Estimates, from a fitted model

For each compound: ML-estimated fundamental band gap [electron volts]; ML-estimated energy of formation [eV/atom]
In₃GaS₆ (indium gallium sulfide): 2.55 -0.83
BiRbTe₂ (bismuth rubidium telluride): 0.58 -0.61
Ba₀.₃Cu₀.₇AuSF: 1.61 -1.09
monoclinic Na₂In₂Ge₀.₉₂Si₀.₀₈S₆ (Cc): 3.18 -0.91
Ga₃SnAg₃Se₈ (gallium tin silver selenide): 1.70 -0.50
Zn₀.₉₅S₀.₂Ga₀.₈P₀.₀₅: 1.20 -0.20
Cs₂AgBi₀.₇Sb₀.₃Br₆: 2.14 -1.25
lanthanum yttrium sulfide: 2.29 -2.42
tetragonal Na₂Nb₀.₉P₀.₁F₆ (P4₂/mnm): 4.00 -3.19
bismuth selenochloride: 1.52 -0.67
MgSc₂O₄: 5.87 -3.69
Sc₂ZnMnO₆ (scandium zinc manganese oxide): 2.31 -2.88
Cr₂NaSbTe₂S₉: 1.24 -0.51
rhombohedral Cr₆SiF₁₂ (R3̄): 3.20 -2.64
HfMg₄O₆ (hafnium magnesium oxide): 6.00 -3.30
AgSrAsO4: 3.26 -1.91
AgInW3O8: 1.38 -1.80
KYZnSe₃ (potassium yttrium zinc selenide): 2.54 -1.61
tetragonal Lu₀.₂₈Tm₀.₇₂VO₄ (lutetium thulium vanadium oxide) (I4₁/amd): 3.65 -3.17
P63mc Al4SiSn3.6Ge0.4: 0.87 -0.03
Bi₂S₂.₂₅Te₀.₇₅: 0.42 -0.28
hexagonal Na₁.₉₄K₀.₀₆Zn₂Te₃O₉ (P6₃/m): 3.94 -1.51
Ge₀.₆₅Si₀.₃₅O₂: 6.04 -2.36
CsNa₇.₉₅K₀.₀₅B₂₁O₃₆: 4.76 -2.61